Output of a DFT surrogate for materials that may not exist (not simulated directly).

[an ML model of a learned potential] a-Al2O3–MgO (34.2 mol% Al2O3, 65.8 mol% MgO): dens. = 2.88 g/cm3
[an ML model of a learned potential] a-Ga24Se76 (at.%): dens. = 4.40 g/cm3
[an ML model of a learned potential] amorphous Y53Al30Te17 oxide: dens. = 4.60 g/cm3
[an ML model of a learned potential] amorphous As70Y21Ta9 oxide: dens. = 4.31 g/cm3
[an ML model of a learned potential] a-Ga13As29Te27Se31 (at.%): dens. = 4.87 g/cm3
[an ML model of a learned potential] a-Ge23Si4Sb9Te49S15 (at.%): dens. = 4.86 g/cm3
[an ML model of a learned potential] amorphous Ge38Te48S14: dens. = 4.88 g/cm3
[an ML model of a learned potential] a-Sb34Se66 (at.%): dens. = 5.18 g/cm3